Values estimated by a neural network for possibly hypothetical materials

[an ML model of the study of a defect (r²SCAN+rVV10, against HSE06's band edges)] mercury sulfide (HgS) (space group No. 154), F atom occupying a S lattice site (remark: further charges may be stable): defect's formation energy in mid-gap, under the growth that favours it = 0.85 eV
[ML-DFT (r2SCAN)] Li39HfN40 (space group No. 8): shear modulus = 44.0 GPa
[ML-HSE06 + SOC] InAs–AlAs0.625Sb0.375 heterointerface on InP(110) (remark: this method failed a lab check): electron barrier from the first layer into the second = 0.96 eV
[ML-r²SCAN+rVV10] K2SrPbCl6 (space group No. 14): hole mass = 3.8 m_e